Machine-learning estimates, not calculations

- 4H-SiC, interstitial Re diffusion, q=+2: estimated HSE06 hybrid DFT migration barrier 2.85 eV
- Y3Al5O12 (Ia-3d), S migration by the vacancy mechanism, garnet, on O's site, paired with a vacancy of O, charge +2: surrogate HSE06 hybrid DFT migration barrier 1.79 eV
- bixbyite Sc2O3, interstitial F diffusion, q=+1: ML-HSE06 hybrid DFT migration barrier 2.68 eV
- tetragonal ZrO2, interstitial Te diffusion, q=+2: ML-predicted r2SCAN meta-GGA migration barrier 1.54 eV
- fluorite-type CaF2, interstitial B diffusion, q=+1: estimated r2SCAN meta-GGA migration barrier 0.9 eV
- AlN, interstitial Mn diffusion, q=+1: ML-estimated r2SCAN meta-GGA migration barrier 2.58 eV
- SnO (P4/nmm), Pt migration by the interstitial mechanism, tetragonal, charge +2: estimated HSE06 hybrid DFT migration barrier 1.2 eV
- rock-salt TiC, v_Ti-mediated Ni_Ti diffusion: ML-estimated r2SCAN meta-GGA migration barrier 4.67 eV